Estimated by a model fitted to DFT

Crystal, Space group, System, Method, Remark, Result
bixbyite indium oxide, Ia-3, pair made of interstitial vanadium and Cl replacing O, estimated HSE06, shallow levels aren't counted, (3+/2+) level relative to the valence band maximum 1.97 eV
zircon-type ZrSiO4, -, Zn-Sr pair (Zn(Zr)–Sr(Zr)), ML-predicted HSE06, -, "pair binding energy (Fermi level at the valence band maximum, positive means attraction) 0.56 eV"
low quartz (silica), -, C-Ag pair (C(Si)–Ag(Si)), surrogate HSE06, -, "pair binding energy (Ag(Si)⁰ + C(Si)⁰ → (Ag(Si)–C(Si))⁰, positive means attraction) 1.52 eV"
4H-silicon carbide, -, Ga-F pair (Ga(C)–F(C)), ML-HSE06, shallow levels aren't counted, acceptor ionization energy (0/-) 3.11 eV
zinc-blende InP, F-43m, Y on In's site next to a vacancy of In, ML-estimated HSE06, -, "pair binding energy (Y(In)⁰ + V(In)²⁻ → (Y(In)–V(In))²⁻, positive means attraction) 0.18 eV"
GeO2, P3121, "N migration by the interstitial mechanism, α-quartz, charge +1", ML-r²SCAN, -, migration barrier 1.62 eV
Si (silicon), -, Li-Se pair (Li(i)–Se(Si)), estimated HSE06, shallow levels aren't counted, (+/0) level relative to the valence band maximum 1.09 eV
AlAs, F-43m, "Lu migration by the vacancy mechanism, zinc-blende, on Al's site, paired with a vacancy of Al, charge -3", ML-HSE06, -, migration barrier 2.16 eV
monoclinic HfO2, P21/c, Te on O's site next to Y on Hf's site, ML-HSE06, -, "pair binding energy (Te(O)⁸⁺ + Y(Hf)⁻ → (Te(O)–Y(Hf))⁷⁺, positive means attraction) 2.02 eV"
molybdenite (molybdenum disulfide), P6_3/mmc, Si-C pair (Si(S)–C(Mo)), ML-estimated HSE06, shallow levels aren't counted, (+/0) level relative to the valence band maximum 0.06 eV
HfSiO4, I41/amd, Cd on Hf's site next to Sr on Si's site, estimated HSE06, -, "pair binding energy (neutral pair from neutral constituents, positive means attraction) 1.83 eV"
MgO (magnesium oxide), -, In-Cl pair (In(Mg)–Cl(O)), ML-predicted HSE06, shallow levels aren't counted, donor ionization energy (+/0) 0.45 eV
beta-silicon nitride, -, In-C pair (In(Si)–C(N)), surrogate HSE06, shallow levels aren't counted, acceptor ionization energy (0/-) 2.14 eV
AlN (aluminum nitride), -, vacancy-P pair (V(Al)–P(Al)), estimated HSE06, -, "pair binding energy (P(Al)⁰ + V(Al)³⁻ → (P(Al)–V(Al))³⁻, positive means attraction) 0.81 eV"
SiGe, F-43m, "interstitial O diffusion, ordered zinc-blende, q=-2", ML-estimated HSE06, -, migration barrier 1.92 eV
InGaZnO4 (IGZO), P2/m, "Ti-Fe pair (Ti(In)–Fe(Ga)), chemically ordered alloy", ML-HSE06, -, "pair binding energy (Fermi level at the valence band maximum, positive means attraction) -0.19 eV"